Properties predicted by machine learning for possibly hypothetical materials (not first-principles results)

When non-crystalline Al0.43Zr0.29Si0.28O1.785 is calculated with ML-r2SCAN+rVV10 (remark: a learned potential made the glass), the mass density is 3.62 g cm⁻³.

When the interface between rhenium(0001) and beryllium aluminate (101) is calculated with ML-r2SCAN+rVV10 with HSE06 band edges, the Schottky barrier Φ_n is 4.55 eV.

When BeGaSbSe in P-62c is calculated with ML-r2SCAN+rVV10, the shear modulus is 38.6 GPa.

When a dilute Fe solute in Ti in P63/mmc is calculated with ML-r2SCAN meta-GGA, the enthalpy of dissolution of the solute from its elemental form is 0.63 eV.